Surrogate-model predictions for possibly hypothetical materials.

We ran ML-DD-RSH-CAM on tellurium at the arsenic position in arsenic(III) selenide (As₂Se₃) [C2/m] (remark: further charges may be stable) and found that its donor level (+/0) above Ev is 0.82 eV.
When Os on Hf's site in Hf3N4 [Pnma] is calculated with ML-r²SCAN with HSE06 band edges (remark: further charges may be stable), the donor level (+/0) above Ev is 0.89 eV.
We ran ML-r²SCAN with HSE06 band edges on N vacancy in In17O21N3 [P1] (remark: further charges may be stable) and found that its donor level (+/0) above Ev is 1.83 eV.
When interstitial H in Ge [P63/mmc] is calculated with ML-HSE06 (remark: further charges may be stable), the donor level (+/0) above Ev is 0.26 eV.
We ran ML-DD-RSH-CAM on Al on Mg's site in MgHgSe2 [P3m1] (remark: further charges may be stable) and found that its donor level (+/0) above Ev is 1.65 eV.
We ran ML-HSE06 on the tellurium self-interstitial in Cd₃MgTe₄ [I4̄2m] (remark: further charges may be stable) and found that its donor level (+/0) above Ev is 0.38 eV.
When an aluminum-on-copper antisite defect in CuAl₂PS₂ [P1̄] is calculated with ML-r²SCAN+rVV10 with HSE06 band edges (remark: further charges may be stable), the donor level (+/0) above Ev is 1.58 eV.
We ran ML-DD-RSH-CAM on Mg on Al's site in AlAgSeO [R3m] (remark: further charges may be stable) and found that its donor level (+/0) above Ev is 0.01 eV.